Machine-learning estimates, not calculations

Formula	Symmetry	Case	Functional	Remark	Result
alpha-Al2O3	R-3c	first-neighbour pair formed by a single Zn atom replacing Al and one Cd atom in place of a host Al atom	ML-estimated HSE06	shallow levels aren't counted	location of ε(0/-1) above the valence band edge 1.06 eV
4H-SiC	-	Zn_i with charge +1	ML-predicted r2SCAN	-	migration barrier 1.15 eV